Estimates, from a fitted model

Table. ML-estimated band-gap energy [electronvolts].
Zr2PbO2N2: 2.13
Be2Sm2SiO7: 6.52
BaNd2CdTe5: 1.28
CsN2.92As0.08H8: 3.83
Ba2CdO2Cu2S2: 2.24
Y2S2.4O0.6: 3.15
Cu1.1Ag0.9ZnSnS4 (space group I-4): 1.56
Cs2PtCl5.75Br0.25: 2.13
V4NdNaO12 (space group P2_1/c): 2.66
Ca2Eu2O5: 3.56
Ag3GaTe2: 0.54
In2BaGeS6: 2.92
Cu0.2Li0.8GaO2: 3.22
W2HfSe8: 1.02
Sr2Cu(BO2)6: 3.24
La4GaSe13AsPd2: 0.94